Surrogate-model predictions

We ran surrogate r2SCAN+rVV10 on Pm-3m SrMnO3(100) on I4/mmm Sr2ZnN2(001) and found that its ideal work of separation is 3.5 J m-2.
When TiRu(110) [Pm-3m] covered by ZrAl3(001) [I4/mmm] is calculated with surrogate r2SCAN+rVV10, the ideal work of separation is 4 J m-2.